Surrogate-model predictions

ML-r2SCAN+rVV10 gives Fd-3m YIr2(100) on P-3m1 Ta2C(0001) a work of separation of 5 J/m².
ML-r2SCAN+rVV10 gives P63mc MoN(10-10) deposited on F-43m AlP(110) (remark: this method failed a lab check: work of separation) a work of separation of 2.54 J/m².
ML-r2SCAN+rVV10 gives P4/nmm LaOF(001) deposited on Fm-3m PbSe(100) a work of separation of 0.61 J/m².
ML-r2SCAN+rVV10 gives P63/mmc Tc(10-10) deposited on P63/mmc Ru(0001) a work of separation of 5.2 J/m².
ML-r2SCAN+rVV10 predicts that P41212 SiO2(001) deposited on Ia-3 In2O3(110) has a work of separation of 2.3 J/m².
ML-r2SCAN+rVV10 predicts that P213 CoSi(110) on I-42d AgAlTe2(103) (remark: this method failed a lab check: work of separation) has a work of separation of 1.18 J/m².
ML-r2SCAN+rVV10 predicts that Fe(110) on B-ended MoB2(0001) (rhombohedral MoB2 structure) (remark: this method has passed no lab check, and failed one on pairs that react) has a work of separation of 4.75 J/m².
ML-r2SCAN+rVV10 gives P63/mmc La(0001) on Cmcm Hf3AlN(001) a work of separation of 2.34 J/m².